Machine-learning estimates, not calculations

crystal  theory  remark  work of separation [J m⁻²]
film of ZnS(0001)B [P6$_{3}$mc] on Ge$_{2}$Sb$_{2}$Te$_{5}$(0001) [P$\bar{3}$m1]  ML-r2SCAN+rVV10  -  0.26
film of Rh$_{2}$P(111) [Fm$\bar{3}$m] on ZnO(11$\bar{2}$0) [P6$_{3}$mc]  ML-r2SCAN+rVV10  this method failed a lab check: work of separation  1.27
film of Mo$_{3}$Ge(100) [Pm$\bar{3}$n] on BaHI(001) [P4/nmm]  ML-r2SCAN+rVV10  this method failed a lab check: work of separation  0.82
Ca(111) on N-ended Ta2N(0001) (ε-Fe2N structure)  ML-r2SCAN+rVV10  this method has passed no lab check, and failed one on pairs that react  2.62